A machine-learned model estimated all of the following values to approximate the stated functional; they are not calculations or measurements. Some random noise has been added.

If estimated HSE06 is used for a complex of B on the Si sublattice and Cr occupying one Ge site at nearest-neighbour separation in SiGe, the resulting association energy (energy released on pairing, with all species neutral) is 0.45 eV.
Method: estimated r2SCAN; property: best-site segregation energy (interface minus semiconductor interior); structure: Be at a site normally held by Si at the plane of contact between Re and Si(110) (remark: an idealized interface); value: -2.7 eV.
For the Na interstitial at the interface of Si(110) with an overlayer of Y (remark: an idealized interface), we find the estimated r2SCAN solute segregation energy (energy with the dopant at its preferred interface site less that with it in the semiconductor) to be -3.01 eV.
Question: For Ru on the Si sublattice and one Nb atom in an interstitial position on neighbouring sites in SiGe, what is the pair stabilization energy (energy saved by combining two neutral defects into a neutral complex) in estimated HSE06? Answer: 1.5 eV.
For an extra Na atom between lattice sites in the first coordination shell of S occupying one Si site in silicon, we find the estimated HSE06 neutral binding energy (referenced to the two isolated neutral defects, positive if pairing is favoured) to be 0.8 eV.
The estimated HSE06 prediction for the binding energy (separated minus paired, all defects neutral) of an extra H atom between lattice sites adjacent to a single H interstitial in SiGe, ordered as zinc blende (the real alloy is random) is about 2.4 eV.
The estimated r2SCAN prediction for the segregation energy of the Zr5Ge3/Si(111) heterointerface hosting the W_i defect (remark: an idealized interface) is about -3.3 eV.
